Pd3PbO8 [C2/m], temperature: 300; ML-r2SCAN meta-GGA; κ_L (avg., isotopically pure, 300 K, r2SCAN-BTE) 27.1 W/(m·K)
tetragonal BaTiO₃(100)/kesterite-type Cu₂ZnSnS₄(100) interface; ML-r2SCAN+rVV10 with HSE06 band edges; band offset VBM(film) − VBM(substrate) -0.53 eV
O-terminated diamond(001)–ZrPt₃ interface; ML-r2SCAN with HSE06 band edges (remark: this method failed a lab check); electron barrier height 3.39 eV
LaGdMo3S6O6 [Cc]; ML-r2SCANh; static ε_r 13.3